All results below come from a machine-learned surrogate that estimates what the named method would give; none is a calculation or measurement. Some random noise has been added.

Here the dopant segregation energy (best interface site relative to the semiconductor interior, negative if the interface is preferred) for the Pd5B2 (relaxed from COD 1525620)/Ge(001) heterointerface hosting the C interstitial (remark: an idealized interface) is given by ML-r2SCAN as -2.4 eV.
The ML-r2SCAN+rVV10 prediction for the film-substrate work of separation (including relaxation, with the impurity remaining on the surface where it is more stable) of CoAl(110) deposited over an amount of Cr equivalent to 0.25 ML on C54-type TiSi2(111) (remark: this method has passed no lab check, and failed one on pairs that react) is about 3.7 J/m².
The ML-HSE06 association energy (energy released on pairing, with all species neutral) for SiGe, ordered as zinc blende (the real alloy is random) containing a single Co interstitial and a single Ru interstitial as nearest neighbours is 0.90 eV.
In the case of the Zr_Ge substitutional defect next to interstitial H in SiGe, the neutral-pair binding energy from ML-HSE06 is about 1.5 eV.
The ML-r2SCAN+rVV10 functional places the relaxed interfacial work of separation for an overlayer of Nb(110) on Ta2C(0001) (anti-CdI2 structure) with Cl at a dose of 8.4e14 cm^-2 at the buried interface (remark: this method has passed no lab check, and failed one on pairs that react) at 0.9 J/m².
In this work, the segregation energy (best interface site versus semiconductor bulk, negative values favour pile-up) for a single Nb interstitial at the boundary between Ge(001) and a film of Sb (remark: an idealized interface) at the ML-r2SCAN level is about -2.3 eV.
The ML-r2SCAN value of the interfacial dopant segregation energy for C occupying one Si site at the buried interface of IrSn2-covered Si(110) (remark: an idealized interface) is about -1.2 eV.
In ML-r2SCAN, the impurity-modified work of separation associated with an overlayer of Rh(111) on WO3(010) (monoclinic tungsten trioxide structure) with C impurities at 9.0e14 cm⁻² at the buried interface (remark: not checked against measurements) is 0.4 J/m².
The short answer is that the ML-r2SCAN work of separation after relaxation for Pb(111) bonded to rock salt-type MgO(110) with 2.7e14 atoms/cm² of Cl in between (remark: not checked against measurements) is 0.76 J/m2.
Modelling Ru(0001) on B-ended VB2(0001) (aluminium diboride structure) with O at 0.56 monolayer coverage where the two meet (remark: not checked against measurements) with ML-r2SCAN, one finds that the work of separation is 0.9 J/m².
Within ML-HSE06, the defect binding energy (pair and separate parts all uncharged, positive means bound) for interstitial Na next to an extra O atom between lattice sites in bulk 2H-WS2 comes to 0.6 eV.
Applied to one Ge atom in place of a host Sc atom directly beside the Ta-on-Sc substitution in bixbyite Sc2O3, ML-HSE06 gives the pairing energy (isolated neutral defects minus neutral pair, positive if bound) as about 0.2 eV.
If you need the pair binding energy for substitutional Ti on the Be site and one C atom in an interstitial position on neighbouring sites in BeO (remark: all defects neutral), ML-HSE06 gives 3.9 eV.
Method: ML-HSE06; property: incremental interstitial binding energy; structure: the Cr interstitial attached to a vacancy whose nearest neighbours include three As in Si (remark: all defects neutral); value: about 2.24 eV.
The ML-r2SCAN number for the work of separation after relaxation of Ir(111) deposited over 9.5 atoms/nm² of F on PtCoO2(11-20) (delafossite structure) (remark: not checked against measurements) is about 1.65 J/m2.
Using ML-HSE06, we find that the total binding energy for the vacancy-dopant cluster SbBi3V in silicon (remark: all defects neutral) is 6.9 eV.
The table lists the ML-r2SCAN+rVV10 impurity-modified work of separation for TiN(001) on NbB(010) (CrB structure) with 9.6e14 Cl atoms per square centimetre trapped beneath the film (remark: this method has passed no lab check, and failed one on pairs that react) as 0.8 J/m².
The value we adopt for the ML-HSE06 association energy (energy released on pairing, with all species neutral) of a pair of adjacent defects in SiGe (F-43m) comprising Re at a site normally held by Ge and Sn at a site normally held by Ge is 0.4 eV.
